Estimates, from a fitted model

Columns: ML-estimated band gap [electron volts]; ML-estimated highest phonon frequency [cm-1]
GaAs0.67P0.33, 1.82 353
Zn0.2Mn2.8O4, 2.28 668
Y0.99Eu0.01PO4, 8.57 1063
Cs2O8Sn3Zn, 3.65 764
CsTaS3, 1.15 421
Ga2NbO7Sc, 4.20 902
Pb0.9Sr0.1Te, 0.44 52.2
Ge0.1Sn0.9O2, 3.84 809